Surrogate-model predictions

estimated r²SCAN+rVV10 predicts that P63/mmc V2AlC(0001) on P63mc PbI2(0001) (remark: this method failed a lab check: work of separation) has an ideal work of separation of 1.25 J/m2.
estimated r²SCAN+rVV10 gives Cu(111) on PdCoO2(01−12) (delafossite structure) (remark: this method has passed no lab check, and failed one on pairs that react) an ideal work of separation of 2.13 J/m2.
estimated r²SCAN+rVV10 predicts that monoclinic Ta₂Te₃ (20-1)/L12 VIr₃ (100) has an ideal work of separation of 1.84 J/m2.
estimated r²SCAN+rVV10 predicts that P-3m1 Co2AlSi2(01-11) on Fd-3m ScNi2(110) has an ideal work of separation of 3.76 J/m2.
estimated r²SCAN+rVV10 predicts that CuZn(110) on Ga2O3(010) (β-gallia structure) (remark: this method failed a lab check: a work of adhesion's change between two substrates) has an ideal work of separation of 1.72 J/m2.
estimated r²SCAN+rVV10 predicts that Fm-3m Cu(111) on P63/mmc SrIn2P2(0001) (remark: this method failed a lab check: work of separation) has an ideal work of separation of 2.3 J/m2.
estimated r²SCAN+rVV10 predicts that tetragonal AlGaAs₂ (001) [zincblende (100)]/rock-salt KF (100) has an ideal work of separation of 0.36 J/m2.
estimated r²SCAN+rVV10 predicts that orthorhombic Cu₃Sn (001)/rock-salt ThSe (100) has an ideal work of separation of 1.65 J/m2.